Crystal & Space group & Case & Theory & Remark & Result \\
\hline
ZnTe0.1875Se0.8125/ZnSe interface on a (001) GaP substrate & - & - & ML-HSE06 + SOC & this method failed a lab check & hole barrier from ZnSe0.8125Te0.1875 into ZnSe 0.41 eV \\
Mn4InC2 & Cmcm & (111) surface & an ML model of the study of adsorption in HSE06 (starting from r²SCAN's structures) & - & ΔE_ads(NH3) at the HSE06 level -0.89 eV \\
Al5BiGaN7 & No. 65 & - & ML-evGW0 & - & estimated band gap Eg 1.66 eV \\
CaO3Pt & No. 150 & - & ML-r²SCAN, averaged at 300 K, over all directions & - & average effective mass of holes 3.7 m0 \\
a-As4Te52Se44 & - & - & ML-r²SCAN+rVV10 & a learned potential made the glass & Young's modulus 16.7 GPa \\
a-Mg35Bi28Sb22S15 & - & - & ML-r²SCAN & a learned potential made the glass & εs 24.5 \\
a-Si0.8Ta0.12Sc0.08O1.253N0.512 & - & - & an ML model of a learned potential & - & density 3.32 g/cm^3 \\
CPt3 & No. 20 & neutral C vacancy defect, C-rich growth conditions & ML-r²SCAN & - & ΔEf 0.01 eV \\
Y3Si5 on BP(110) & - & - & ML-r²SCAN & - & γ_int 0.82 J/m^2 \\
Ni3O8Sb2 & No. 111 & T = 300 K & ML-r²SCAN & - & lattice thermal conductivity κ_pure of isotopically pure material 15.5 W/m·K \\
Al2IrY & No. 123 & (102) slab & ML-RPBE & - & E_ads(N) from RPBE -1.40 eV \\
ScGa/H-terminated diamond(100) Schottky junction & - & - & ML-r²SCAN & - & γ_int 1.51 J/m^2 \\